* HfGeO4 (space group P212121): ML-r2SCAN Young's modulus 255 GPa
* Al2Ag3Zr2 (space group #65): ML-r2SCAN Young's modulus 117 GPa
* Al2Os3ReMo2 (space group #224): ML-r2SCAN Young's modulus 361 GPa
* ZnCu3W (space group #63): ML-r2SCAN Young's modulus 170 GPa
* GeSi2Se6 (space group P-4n2): ML-r2SCAN Young's modulus 38.4 GPa
* Zn2Pt4LaCa (space group #187): ML-r2SCAN Young's modulus 98 GPa
* Be3Ir5Si2 (space group #87): ML-r2SCAN Young's modulus 349 GPa
* Sn2Pd3PtCu (space group #194): ML-r2SCAN Young's modulus 103 GPa
* Al2AgNaTe4 (space group #7): ML-r2SCAN Young's modulus 29.9 GPa
* Pb3Si2TiO12 (space group #13): ML-r²SCAN+rVV10 Young's modulus 168 GPa
* ordered Zr0.5Ti0.5VO3 (space group #146): ML-r²SCAN+U Young's modulus 200 GPa
* RuBeF6 (space group #148): ML-r²SCAN+U Young's modulus 58 GPa